Properties predicted by machine learning

1. Ag(001)/TiC(110): ML-r²SCAN+rVV10 (remark: this method failed a lab check) separation work 2.37 J/m²
2. ThTe2Br2 homobilayer: ML-r²SCAN+rVV10 (remark: this method failed a lab check) work of adhesion (W_ad) 0.229 J/m²